A fitted model's guesses for materials that may not exist (not first-principles results)

When In0.75Ga0.25As0.5P0.5/Hg0.4375Zn0.5Mg0.0625Se0.8125Te0.1875, (110) orientation, at the in-plane lattice constant of InP is calculated with ML-HSE06+SOC (remark: this method failed a lab check), the VBO (first layer − the second layer) is 0.12 eV.